The following values are all machine-learning estimates of the named functional's results, rather than calculations or measurements. Some random noise has been added.

The ML-estimated r2SCAN+rVV10 result for the relaxed separation energy per unit area of the Ir(111)/ZnGa2O4(001) (spinel structure) stack with Si at 3/4 monolayer coverage between the layers (remark: this method failed a lab check: a work of adhesion's change between two substrates) is about 1.42 J/m2.
System: an overlayer of Nb(110) on TiN(110) (rock salt structure) with S at 9.1 atoms per nm² at the buried interface (remark: not checked against measurements); functional: ML-estimated r2SCAN; relaxed work of separation (impurity left on the energetically preferred surface): about 1.9 J/m².
This section concerns Cu(001) on Ta-ended TaB2(0001) (aluminium diboride structure) with 1.1e15 atoms/cm² of B where the two meet (remark: this method has passed no lab check, and failed one on pairs that react), whose relaxed separation work (lower of the values for leaving the impurity on the film or on the substrate) in ML-estimated r2SCAN+rVV10 is 4.9 J/m2.
With ML-estimated r2SCAN, the interfacial work of separation (both surfaces relaxed, impurity retained by the one that binds it more strongly) for Cu(111) on B-ended rhenium diboride-type ReB2(0001) with 3.9e14 atoms/cm² of C trapped beneath the film (remark: not checked against measurements) is about 2.02 J/m².
At the ML-estimated r2SCAN+rVV10 level, the relaxed work of adhesion for Mo2N(001) (anti-anatase structure) covered first with an amount of C equivalent to 0.31 ML and then with Cu(001) (remark: this method has passed no lab check, and failed one on pairs that react) is about 2.3 J/m².
Entry for the Ca(111)/TaN-ended Ta2N(-12-11) (ε-Fe2N structure) stack with 9.8e14 atoms/cm² of N between the layers (remark: this method has passed no lab check, and failed one on pairs that react): ML-estimated r2SCAN+rVV10 relaxed work of adhesion = 3.0 J/m².
The ML-estimated r2SCAN prediction for the work of separation of Pt(111) in contact with delafossite-type PdCoO2(01-12) across an interface containing Mn at a dose of 1.3e15 cm^-2 (remark: not checked against measurements) is 3.0 J/m2.
Next is TiN(001)/ZrO2(210) (polar orthorhombic hafnia structure) with a sheet density of 4.3e14 C atoms per cm² between film and substrate (remark: this method failed a lab check: a work of adhesion's change between two substrates), where ML-estimated r2SCAN+rVV10 puts the work of separation (relaxed, with the impurity staying on whichever surface gives the lower energy) at 1.02 J/m².
The value we adopt for the ML-estimated r2SCAN+rVV10 work of separation of Sb(0001) on TiSi2(001) (C54 structure) with 13.9 atoms/nm² of F between them (remark: this method has passed no lab check, and failed one on pairs that react) is about 0.6 J/m².
If you need the work of separation (relaxed separated slabs minus the joined interface, per unit area, with the impurity on its preferred side) for Sn(100) on B-ended aluminium diboride-type HfB2(0001) with 8.8e14 H atoms per square centimetre between them (remark: this method has passed no lab check, and failed one on pairs that react), ML-estimated r2SCAN+rVV10 gives 0.6 J/m2.
